Learned estimates of DFT results for known or invented materials (not calculations)

At the ML-DFT-r2SCAN level, Sc2MnAuO [C2/m] shows a predicted bandgap energy of 0.00 eV.